Surrogate-model predictions

With ML-estimated HSE06, we obtain for Be migration by the vacancy mechanism in HfO2 in Pca21 (polar orthorhombic, on Hf's site, paired with a vacancy of Hf, charge -6) a migration barrier of 1.96 eV. With ML-predicted HSE06, we obtain for phosphorus substituting for silicon next to a V_C vacancy in 4H-SiC a binding energy for P_Si(+1) + v_C(0) → P_Si–v_C(+1) of 1.15 eV.